Surrogate-model predictions

According to ML-predicted r2SCAN meta-GGA, Co migration by the interstitial mechanism in ZrO2 (P21/c) (monoclinic, charge +2) has a migration barrier of 3.17 eV.
According to estimated r2SCAN meta-GGA, B migration by the vacancy mechanism in Y2O3 (Ia-3) (bixbyite, on Y's site, paired with a vacancy of Y, charge -3) has a migration barrier of 2.16 eV.
At the surrogate HSE06 hybrid DFT level, phosphorus hopping between interstitial positions in zinc-blende aluminum arsenide (+1 charge state) shows a migration barrier of 0.91 eV.
At the estimated HSE06 hybrid DFT level, a carbon vacancy adjacent to antisite silicon on the carbon sublattice in 4H-silicon carbide (remark: shallow levels aren't counted) shows a (-1/-2) thermodynamic transition level above the valence band edge of 2.74 eV.
According to ML-predicted HSE06 hybrid DFT, As on S's site next to interstitial Cl in zinc-blende ZnS (F-43m) has a pairing energy (neutral pair from neutral constituents, energy cost of separating the pair) of 1.26 eV.
At the ML-estimated HSE06 hybrid DFT level, hydrogen in an interstitial position adjacent to copper in an interstitial position in diamond cubic silicon shows a pairing energy (Cu_i⁺¹ + H_i⁻¹ → (Cu_i-H_i)⁰, energy cost of separating the pair) of 1.29 eV.
According to surrogate HSE06 hybrid DFT, zirconium substituting for titanium adjacent to boron substituting for titanium in rutile (titania) (remark: shallow levels aren't counted) has a (+1/0) thermodynamic transition level below the conduction band edge of 2.93 eV.
At the ML-estimated HSE06 hybrid DFT level, strontium substituting for silicon adjacent to aluminum substituting for silicon in alpha-quartz silicon dioxide shows a pairing energy (Al_Si⁰ + Sr_Si⁺¹ → (Al_Si-Sr_Si)⁺¹, energy cost of separating the pair) of 1.96 eV.
At the surrogate HSE06 hybrid DFT level, copper in an interstitial position adjacent to a sulfur vacancy in 2H-molybdenum disulphide (No. 194) shows a pairing energy (Fermi energy at the valence band edge, energy cost of separating the pair) of 0.87 eV.
At the ML-estimated HSE06 hybrid DFT level, Sn on Al's site next to a vacancy of Al in α-Al2O3 (R-3c) (remark: shallow levels aren't counted) shows a (-2/-4) thermodynamic transition level above the valence band edge of 6.94 eV.
According to ML-r2SCAN meta-GGA, beryllium hopping between interstitial positions in rock-salt magnesia (neutral) has a migration barrier of 1.19 eV.
At the surrogate HSE06 hybrid DFT level, potassium in an interstitial position adjacent to carbon substituting for arsenic in zinc-blende gallium(III) arsenide shows a pairing energy (C_As⁻¹ + K_i⁺¹ → (C_As-K_i)⁰, energy cost of separating the pair) of 0.31 eV.
At the estimated HSE06 hybrid DFT level, lithium in an interstitial position adjacent to phosphorus on a lattice site in α-germanium (remark: shallow levels aren't counted) shows a (+2/0) thermodynamic transition level above the valence band edge of 0.55 eV.
At the ML-HSE06 hybrid DFT level, a calcium vacancy adjacent to carbon substituting for fluorine in cubic calcium fluoride (No. 225) shows a pairing energy (C_F⁺² + V_Ca⁻² → (C_F-V_Ca)⁰, energy cost of separating the pair) of 3.41 eV.
At the surrogate HSE06 hybrid DFT level, chlorine in an interstitial position adjacent to zinc substituting for tin in cassiterite (stannic oxide) shows a pairing energy (Zn_Sn⁻¹ + Cl_i⁺¹ → (Zn_Sn-Cl_i)⁰, energy cost of separating the pair) of 1.83 eV.
At the ML-HSE06 hybrid DFT level, a selenium vacancy adjacent to germanium substituting for tungsten in 2H-tungsten diselenide (No. 194) (remark: shallow levels aren't counted) shows a (-1/-2) thermodynamic transition level above the valence band edge of 0.95 eV.